Surrogate-model predictions

compound  theory  work of separation per unit area [J/m^2]
orthorhombic Zr₂Se(100) on a hexagonal Be(101̄0) substrate  estimated r2SCAN+rVV10  2.15
R-3m LiPb(10-11) on P63/mmc Ru(10-10)  estimated r2SCAN+rVV10  2.64